{"formula": "a-Te38Zn35As27", "xc": "ML-r²SCAN+rVV10", "remark": "a learned potential made the glass", "formation energy per atom [eV per atom]": -0.22}
{"formula": "a-B82C18 (ρ = 1.971 g/cm³)", "xc": "ML-r²SCAN+rVV10", "remark": "a learned potential made the glass", "formation energy per atom [eV per atom]": 0.34}
{"formula": "amorphous Al2O3/ZnO-doped SiO2 (10.5 mol% Al2O3 and 8.8 mol% ZnO)", "xc": "ML-r²SCAN+rVV10", "remark": "a learned potential made the glass", "formation energy per atom [eV per atom]": -2.91}
{"formula": "a-Se58Ge30As12", "xc": "ML-r²SCAN+rVV10", "remark": "a learned potential made the glass", "formation energy per atom [eV per atom]": -0.14}